Surrogate-model predictions

- hexagonal GeO2, Cl_O–Se_O center: surrogate HSE06 (remark: shallow levels aren't counted) transition level ε(2+/1+) measured from the VBM 1.07 eV
- hafnon (HfSiO4), Be_Si–V_O center: estimated HSE06 (remark: shallow levels aren't counted) transition level ε(1−/2−) measured from the VBM 5.1 eV
- baddeleyite (ZrO2), Mg_Zr–O_Zr center: ML-HSE06 (remark: shallow levels aren't counted) transition level ε(2−/3−) measured from the VBM 3.6 eV
- zinc-blende GaAs, F_As–Mg_Ga center: ML-HSE06 (remark: shallow levels aren't counted) transition level ε(0/1−) measured from the VBM 0.96 eV
- ZrHfO4 in Pc, Cu_Zr–O_i center, long-range-ordered alloy: ML-predicted HSE06 (remark: shallow levels aren't counted) transition level ε(0/1−) measured from the VBM 1.33 eV
- 4H-SiC in P63mc, Ni on C's site next to interstitial F: ML-predicted HSE06 (remark: shallow levels aren't counted) transition level ε(0/1−) measured from the VBM 1.75 eV
- cubic CeO2, Nb_Ce–Sn_Ce center: ML-predicted HSE06 (remark: shallow levels aren't counted) transition level ε(1+/0) measured from the VBM 3.12 eV
- α-Al2O3 in R-3c, P_O–Zr_Al center: ML-estimated HSE06 (remark: shallow levels aren't counted) transition level ε(6+/5+) measured from the VBM 0.33 eV
- monoclinic HfO2 in P21/c, Li on Hf's site next to Lu on Hf's site: surrogate HSE06 (remark: shallow levels aren't counted) transition level ε(2−/4−) measured from the VBM 2.11 eV
- CaF2 in Fm-3m, Se_F–Te_F center: surrogate HSE06 (remark: shallow levels aren't counted) transition level ε(7+/6+) measured from the VBM 0.31 eV
- alpha-quartz SiO2 in P3221, Fe_Si–Na_i center: surrogate HSE06 (remark: shallow levels aren't counted) transition level ε(1+/0) measured from the VBM 1.16 eV
- cubic diamond (C), Au_C–C_i center: ML-HSE06 (remark: shallow levels aren't counted) transition level ε(2−/3−) measured from the VBM 5.01 eV
- beta-Si3N4 in P63/m, Na on Si's site next to Ta on Si's site: ML-predicted HSE06 (remark: shallow levels aren't counted) transition level ε(2−/3−) measured from the VBM 5.38 eV
- wurtzite GaN in P63mc, La on Ga's site next to La on Ga's site: ML-HSE06 (remark: shallow levels aren't counted) transition level ε(1+/0) measured from the VBM 0.31 eV
- 2H-AlN, As_N–V_N center: ML-predicted HSE06 (remark: shallow levels aren't counted) transition level ε(1−/2−) measured from the VBM 5.37 eV
- cubic BAs, As_B–Cu_i center: estimated HSE06 (remark: shallow levels aren't counted) transition level ε(1+/0) measured from the VBM 1.52 eV
- zinc-blende GaP in F-43m, Be on Ga's site next to a vacancy of P: surrogate HSE06 (remark: shallow levels aren't counted) transition level ε(0/1−) measured from the VBM 1.66 eV
- h-BN in P63/mmc, Ti on B's site next to interstitial C: ML-predicted HSE06 (remark: shallow levels aren't counted) transition level ε(0/1−) measured from the VBM 2.9 eV